Estimates, from a fitted model

For each compound: ML-estimated volume per atom [Å³]; ML-estimated formation enthalpy [eV/atom]
K2Cs4UO6 is 23.1 -2.26